Calculated results with some random noise added

Calculations on a single La atom replacing Hf paired with the La-on-Hf substitution at nearest-neighbour distance in HfO2 (Pca21) with approximate HSE06 yield a 0/-2 level, VBM-referenced of 1.1 eV.
With approximate HSE06, we obtain for Zn on Al's site next to Zr on Al's site in α-Al2O3 (remark: Zn_Al–Zr_Al(-3) has rearranged away from the named sites; some electrons of Zn_Al–Zr_Al(-3) may be the host's own) an energy of the -1/-3 transition above the valence band top of 8.33 eV.
With approximate HSE06, we obtain for substitutional P on the C site directly beside Be on the Si sublattice in 4H-SiC a +1/0 level, VBM-referenced of -0.33 eV.